Values estimated by a neural network for materials that may not exist (not calculations).

At the ML-r2SCAN+rVV10 level, Ni(001) on TiSi-ended Ti5Si3(10−11) (Mn5Si3 structure) (remark: this method failed a lab check) shows a W_sep of 4.4 J/m^2.
According to ML-r2SCAN, Ru with Zn in solid solution (700 K) has a grain boundary segregation free energy of -0.5 eV.
According to ML-r2SCAN, C26H31NO4 in P1, #1 has an optical permittivity ε_opt of 2.6.
At the ML-r2SCAN level, the (100) face of aluminum scandium silicide AlScSi2 in P2_1/m, #11 shows a work function Φ of 4.1 eV.
According to ML-r2SCAN, Ti14V8Fe7Si28C7 in I4mm, #107 has a ΔH_f of -0.6 eV/atom.
At the ML-HSE06 level, the rubidium manganese iodide Rb2MnI4 in I-42m, #121 shows a predicted energy gap of 4.4 eV.
At the ML-r2SCAN level, amorphous Si59B36Ti5 oxide (remark: a learned potential made the glass) shows a zero-frequency dielectric constant of 3.8.
According to ML-r2SCAN+rVV10, Sc4As2S3 in Cm, #8 has a bulk modulus B_0 of 76 GPa.
According to ML-r2SCAN with hybrid band edges, amorphous Ta0.7Pr0.3O2.35 on GaN (remark: a learned potential made the glass; this method failed a lab check; 4f levels left out) has a conduction-band offset ΔE_c (Ta0.7Pr0.3O2.35 minus GaN) of 1.6 eV.
At the ML-r2SCAN level, 37La2O3-42.5SiO2-20.5TiO2 glass (mol%) (remark: a learned potential made the glass) shows a formation energy per atom of -3.4 eV/atom.
At the ML-r2SCAN+rVV10 level, B0.74La0.26O0.475N0.683 glass (remark: a learned potential made the glass) shows a formation energy per atom of -1.9 eV/atom.
According to ML-r2SCAN+rVV10, bilayer ScB2N2H10 (remark: this method failed a lab check) has a work of separation W_sep of 0.27 J/m^2.
According to ML-r2SCAN, In2TeO6 in P212121 has a bulk modulus B_0 of 157 GPa.
At the ML-r2SCAN with HSE06 band edges level, a Cr-for-Cd substitution (Cr_{Cd}) in titanium cadmium oxide TiCd2O4 in P4_2/mbc, #135 (remark: further charges may be stable) shows a charge-state transition level (+/0) referenced to the VBM of 2.9 eV.
According to ML-r2SCAN+rVV10, 61.2B2O3-34.7SiO2-4.1Al2O3 glass (mol%) (remark: a learned potential made the glass) has a modulus of elasticity of 33 GPa.
According to ML-r2SCAN+rVV10 with HSE06 band edges, a film of P4_2/mnm iridium oxide (100) on Pmc2_1 AlInN2 (010) [wurtzite (10-10)] (remark: this method failed a lab check) has a Schottky barrier Φ_n of 1.1 eV.
At the ML-r2SCAN level, the (001) surface of Zr6TaSnO in Pmn21 shows a surface energy per unit area of 1.7 J/m^2.
At the ML-r2SCAN+rVV10 with HSE06 band edges level, P-3m1 BaMg2Sb2 (0001) covered by F-43m aluminum phosphide (110), lattice match 2 shows a VBO (AlP relative to BaMg2Sb2) of -0.9 eV.
According to ML-r2SCAN, the strontium neptunium oxide Sr3NpO6 in R-3, #148 has an optical permittivity ε_opt of 3.6.
According to ML-r2SCAN+rVV10, P-4m2 Si3Ge(112) [diamond structure (110)] on C2/c CaAl4O7(110), fit 2 (remark: this method failed a lab check) has a W_sep of 1.9 J/m^2.
At the ML-r2SCAN level, Si and Ca on each other's sites in Ca2SiO4 in Pna21 (charge: 0) shows a total energy change on exchanging the positions of two nearby atoms of 5.4 eV.
According to ML-r2SCAN+U, UMn3Tl7Pd3O18 in R3, #146 (T = 300 K) has an isotope-pure lattice thermal conductivity (LTC) of 1.2 W/mK.
According to ML-r2SCAN+rVV10, Ag2InBS4 in I-4, #82 (T = 300 K) has an isotope-pure lattice thermal conductivity (LTC) of 0.7 W/mK.
At the ML-r2SCAN level, ScZrPTe in R3m, #160 shows an ω_p of 1.7 eV.